Values estimated by a neural network for known or invented materials (not simulated directly)

With ML-DFT (r2SCAN), we obtain for (La,Ga)O_x-inserted amorphous SiO2/HfO2 (inserted cations: 50% La, 50% Ga) (remark: a learned potential made the glass; this method failed a lab check; the HfO2 is largely crystalline) a gate threshold voltage shift of -0.363 V.
With ML-DFT (r2SCAN), we obtain for amorphous SiO2/HfO2 with an oxide layer of 75% In and 25% Ti (remark: a learned potential made the glass; this method failed a lab check; the HfO2 is largely crystalline) a gate threshold voltage shift of -0.111 V.